Surrogate-model predictions

crystal  space group  case  theory  remark  result
4H-silicon carbide  -  Fe interstitial defect next to substitutional Ge on the C site (Feᵢ–Ge_C)  ML-estimated HSE06  shallow levels aren't counted  E(+/0) - E_VBM 2.15 eV
2H-tungsten diselenide  -  Co interstitial defect next to a vacancy on the Se sublattice (Coᵢ–V_Se)  surrogate HSE06  shallow levels aren't counted  E(+/0) - E_VBM 0.47 eV
InGaZnO4  P2/m  Ge on Ga's site next to Li on Zn's site, an ordered alloy  ML-predicted HSE06  -  binding energy of the complex (n-type limit, EF = Ec, positive = bound) 0.43 eV
cubic BAs  F-43m  C on B's site next to interstitial Co  ML-predicted HSE06  shallow levels aren't counted  E(+/0) - E_VBM 0.71 eV
diamond cubic silicon  -  substitutional Pd next to substitutional Pd (PdSi–PdSi)  estimated HSE06  shallow levels aren't counted  E(2+/+) - E_VBM 0.05 eV
β-gallium oxide  C2/m, monoclinic  substitutional Sn on the Ga site next to substitutional Si on the O site (SnGa–SiO)  ML-estimated HSE06  -  binding energy of the complex (EF = Ev + Eg/2, positive = bound) -0.66 eV
quartz (silica)  P3₂21, trigonal  substitutional Zn on the Si site next to substitutional As on the Si site (ZnSi–AsSi)  ML-HSE06  -  binding energy of the complex (As_Si⁺ + Zn_Si²⁻ -> (As_Si–Zn_Si)⁻, positive = bound) 2.43 eV
yttrium oxide (Y₂O₃)  Ia3̄, cubic  P hopping between interstitial positions, bixbyite, charge state -1  ML-estimated r2SCAN  -  migration barrier 1.4 eV
ordered Hf₀.₅Zr₀.₅O₂  Pc, monoclinic  Fe interstitial defect next to a C interstitial defect (Feᵢ–Cᵢ), alloy with ordered site occupancy  ML-HSE06  shallow levels aren't counted  E(6+/5+) - E_VBM 2.16 eV
diamond-cubic germanium  -  Li interstitial defect next to substitutional Zn (Liᵢ–Zn_Ge)  ML-HSE06  -  binding energy of the complex (p-type limit, EF = Ev, positive = bound) 0.71 eV
wurtzite ZnO  P63mc  In on Zn's site next to Se on O's site  ML-estimated HSE06  -  binding energy of the complex (neutral defects, positive = bound) -0.08 eV
wurtzite gallium nitride  -  N self-interstitial next to a vacancy on the Ga sublattice (Nᵢ–V_Ga)  surrogate HSE06  -  binding energy of the complex (V_Ga²⁻ + Nᵢ⁰ -> (V_Ga–Nᵢ)²⁻, positive = bound) 3.19 eV
ferroelectric orthorhombic hafnium oxide  -  Co interstitial defect next to a vacancy on the Hf sublattice (Coᵢ–V_Hf)  estimated HSE06  -  binding energy of the complex (V_Hf⁴⁻ + Coᵢ²⁺ -> (V_Hf–Coᵢ)²⁻, positive = bound) 3.66 eV
cubic aluminum arsenide  -  vanadium interstitial defect next to an O interstitial defect  surrogate HSE06  -  binding energy of the complex (EF = Ev + Eg/2, positive = bound) 0.49 eV
calcium fluoride (CaF₂)  Fm3̄m, cubic  Ni interstitial defect next to substitutional Ti on the Ca site (Niᵢ–Ti_Ca)  estimated HSE06  shallow levels aren't counted  E(2+/+) - E_VBM 4.7 eV
zinc sulfide (ZnS)  F4̄3m, cubic  Pd hopping between interstitial positions, zinc-blende, charge state 0  estimated r2SCAN  -  migration barrier 0.63 eV
zirconia (ZrO₂)  P2₁/c, monoclinic  Cd–vacancy pair moving on the Zr sublattice, monoclinic, charge state -6  ML-estimated r2SCAN  -  migration barrier 2.16 eV
cubic indium phosphide  F4̄3m, cubic  K interstitial defect next to substitutional C on the P site (Kᵢ–C_P)  surrogate HSE06  -  binding energy of the complex (C_P⁻ + Kᵢ⁺ -> (C_P–Kᵢ)⁰, positive = bound) 0.41 eV
anatase titanium dioxide  -  substitutional Re on the Ti site next to substitutional Al on the Ti site (ReTi–AlTi)  ML-estimated HSE06  -  binding energy of the complex (EF = Ev + Eg/2, positive = bound) 0.41 eV
beta-silicon nitride  -  vacancy on the Si sublattice next to substitutional Hf on the Si site (VSi–HfSi)  ML-predicted HSE06  shallow levels aren't counted  E(0/−) - E_VBM 1.06 eV
zinc selenide (ZnSe)  F4̄3m, cubic  Au hopping between interstitial positions, zinc-blende, charge state +1  estimated r2SCAN  -  migration barrier 0.45 eV
2H-molybdenum disulfide  P6₃/mmc, hexagonal  substitutional Na on the Mo site next to substitutional Ca on the Mo site (NaMo–CaMo)  estimated HSE06  -  binding energy of the complex (Ca_Mo⁰ + Na_Mo⁻ + h⁺ -> (Ca_Mo–Na_Mo)⁰, positive = bound) 1.96 eV
sinoite (disilicon dinitride oxide)  -  substitutional Zn on the Si site next to substitutional As on the N site (ZnSi–AsN)  ML-HSE06  shallow levels aren't counted  E_CBM - E(0/−) 4.67 eV
cadmium telluride (CdTe)  F4̄3m, cubic  N–vacancy pair moving on the Te sublattice, zinc-blende, charge state -1  ML-predicted r2SCAN  -  migration barrier 1.91 eV